Predictions of a model fitted to DFT for real and hypothetical materials.

Ga35.6Al4.4O60 glass | ML-DFT-HSE06 (remark: a learned potential made the glass) | estimated energy gap including band tails 4.2 eV
Ba2SnVO6 (I4/mmm) | ML-r²SCAN+U | B_0 164 GPa
Mg4TeSe3 (P-43m), magnesium vacancy diffusion, ion charge: 2, path: the easiest | ML-HSE06 on a learned potential's paths | E_mig 0.7 eV
Al3La15H21N25 (Pm) | ML-DFT-HSE06 | clamped-ion dielectric permittivity ε(∞) 5.0
Zr2O5 (P1) | ML-r²SCAN+rVV10 | effective mass (holes) 4 m_0
PO2 (P-3) | ML-r²SCAN+U | effective mass (holes) 1.7 m_0
SnInPd4 (Pnma), (001) surface | ML-DFT-r2SCAN | E_surf 1.2 J/m^2
C4H16As2N2O8 (P21/c), N vacancy | ML-r²SCAN with HSE06 band edges (remark: further charges may be stable) | (0/1−) acceptor level above the valence band 3.8 eV
In0.5625Al0.1875Ga0.25As/Zn0.1875Mg0.8125S0.5625Se0.4375 heterojunction on a (001) AlAs0.4375Sb0.5625 substrate | ML-HSE06+SOC (remark: this method failed a lab check) | conduction band step from In0.5625Al0.1875Ga0.25As to Zn0.1875Mg0.8125S0.5625Se0.4375 0.9 eV
PtMnLi3O6 (C2) | ML-DFT-HSE06 | estimated energy gap 0.1 eV
Al23.5Si8.6Zr5.2O62.8 glass | ML-r²SCAN+rVV10 (remark: a learned potential made the glass) | energy of formation -3.2 eV/atom
orthorhombic perovskite-type CaTiO3(100)–AgMg(110) interface | ML-r²SCAN+rVV10 with HSE06 band edges | φ_Bn 0.1 eV
Ir2CoP6 (C2/m), (20-1) surface | ML-DFT-r2SCAN | H adsorption energy (r2SCAN) -0.6 eV
amorphous Ga49Al40Sn11 oxide | ML-r²SCAN+rVV10 (remark: a learned potential made the glass) | ρ 4.7 g/cm3
ScSi/AlGaN2(0001) interface | ML-DFT-r2SCAN | interfacial energy -0.3 J/m^2
SnZr3C (Pm-3m) | ML-PBEsol+SOC | electron-phonon resistivity at 300 K 64 μΩ-cm
Zn3CdSe4 (P-4m2), Ge_Cd defect, optimal growth conditions for forming the defect | ML-r²SCAN+rVV10 with HSE06 band edges (remark: further charges may be stable) | formation energy (E_F = E_g/2) 0.9 eV
B-type pentoxide-type Ta2O5(110)–Mg(0001) interface | ML-r²SCAN+rVV10 with HSE06 band edges | φ_Bn 0.7 eV
AgPt2Ga3 (P21), (10-2) surface | ML-DFT-r2SCAN | electron work function 4.6 eV
silver aluminum oxide (Pna21), Si_Al defect | ML-DFT-HSE06 (remark: further charges may be stable) | (1+/0) donor level above the valence band 2.4 eV
iron-zirconium-silicon glass (71 at.% Fe, 8 at.% Zr and 21 at.% Si) | ML-DFT-r2SCAN (remark: a learned potential made the glass) | energy of formation -0.1 eV/atom
half-Heusler NbFeSb(110) with an orthorhombic KO(110) overlayer | ML-r²SCAN+rVV10 with HSE06 band edges | valence band step from NbFeSb to KO -2.1 eV
Co3Al13 (P4/mmm), (112) surface | ML-DFT-r2SCAN | E_surf 1.3 J/m^2
β-Al0.25In0.5Ga1.25O3/β-In0.25Al0.75GaO3 heterojunction on a (001) β-Al0.25Ga1.75O3 substrate | an ML model of a dielectric-dependent hybrid+SOC (remark: this method failed a lab check) | conduction band step from β-Al0.25In0.5Ga1.25O3 to β-Al0.75In0.25GaO3 0.7 eV